Estimates, from a fitted model

# ML-estimated bandgap [eV]; ML-estimated modulus of rigidity [gigapascals]
Ge0.9Sn0.1Te 0.62 18.9
LaBiSSe$_{0.99}$Te$_{0.01}$O 0.48 29.6
AlGaAs$_{1.4}$N$_{0.6}$ (I$\bar{4}$2d, tetragonal) 1.87 56
Li$_{0.2}$Zn$_{0.8}$Ge$_{0.6}$Ga$_{1.4}$N$_3$ 3.08 98
Fe0.7Cu0.3Cr2S4 0.76 39.8
AgNdSe$_2$ 1.65 24.3
Cu0.995Al0.005O 1.49 33.9
BaRbP$_2$O$_8$ 6.50 20.1
EuBe₂N₂ 1.51 93
Sr$_4$Ge$_3$S$_9$Cl$_2$ 2.92 18.4
AlGa$_6$H$_{10}$Cl 4.11 11.9
SrS$_{0.99}$Ga$_{0.01}$ 4.29 34.7
AgAl$_{0.6}$As$_{0.4}$Se$_2$ 1.81 14.8
Pnma Ba2MoO5 3.53 35.8
Li0.75Tl0.25SbS2 1.64 14.5
H$_{0.8}$F$_{0.2}$ 11.57 2.58
PbZr$_{0.09}$Ti$_{0.91}$O$_3$ 3.71 44.5
SnK$_2$BaSe$_3$O 2.59 13.5
La$_{0.9}$Ce$_{0.1}$Br$_{2.25}$I$_{0.75}$ 3.79 12.5
Ba$_{2.4}$Sr$_{0.6}$P$_3$ClO$_{10}$ 6.96 29.9
EuTeO$_3$ 2.30 38.6
Ge0.2Te0.3Pb0.7Se0.8 0.43 16.7
NdH₁₀C₄IN₂O 3.67 9.7
Zn$_{1.3}$Mg$_{0.7}$GeS$_4$ (I$\bar{4}$2m, tetragonal) 3.13 24.5
Hg$_3$I$_2$O$_2$ 2.21 10.4
Sn$_3$IO$_5$F 2.73 34.0
YAgGeS$_4$ 2.61 22.6
EuH$_2$BrO$_5$ 3.14 21.3
Bi$_2$Mo$_{0.93}$W$_{0.07}$O$_6$ 2.55 41.4
Ba$_{0.65}$Pb$_{0.35}$S 2.11 23.5
CsTa₃(BiO₃)₄ 3.06 59
Co$_6$TaSe$_{18}$N$_{21}$ 1.79 10.6